# A fitted model's guesses (not first-principles results)

| Compound | Symmetry | Method | R_min at the reflectivity dip [%] |
|---|---|---|---|
| intermetallic TaZrIr | R3 | ML-r²SCAN | 51.3 |
| intermetallic SrCaCu₄ | Immm | ML-r²SCAN | 49.6 |
| intermetallic Sr₃Au₄Hf₄ | I4̄3m | ML-r²SCAN | 44.2 |
| intermetallic La₂Ga₆Pd | P3̄m1 | ML-r²SCAN | 56.1 |
| copper magnesium boride (Cu₂MgB) | Cmcm | ML-r²SCAN | 49.2 |
| manganese rhodium arsenide (Mn₆RhAs₂) | P6̄2m | ML-r²SCAN | 43.6 |
| intermetallic PdInNb₂ | Cmce | ML-r²SCAN | 50.3 |
| strontium silver bismuth arsenide (Sr₄Ag₂Bi₅As₂) | I222 | ML-r²SCAN | 37.9 |